Machine-learning estimates for real and hypothetical materials.

Calculations on CdMgRb2F6 [Fm-3m] (calculated at 300 K) with ML-r²SCAN yield a lattice contribution to thermal conductivity in the isotopically pure limit of 2.42 W/m-K.
Calculations on WMn2O5 [P21/c] (calculated at 300 K) with ML-r²SCAN+U yield a lattice contribution to thermal conductivity in the isotopically pure limit of 2.17 W/m-K.
Calculations on Al2PbGe2O8 [P-3] (calculated at 300 K) with ML-r²SCAN yield a lattice contribution to thermal conductivity in the isotopically pure limit of 2.49 W/m-K.
Calculations on MgLi2Si [P-43m] with ML-r²SCAN yield an isotopically pure average lattice thermal conductivity at 300 K (r2SCAN, BTE) of 3.17 W/m-K.